Surrogate-model predictions

formula & functional & remark & interface separation energy [J/m²] \\
\hline
Mo2N(001) on Ba2ZrO4(001) & surrogate r2SCAN+rVV10 & this method failed a lab check: work of separation & 1.09 \\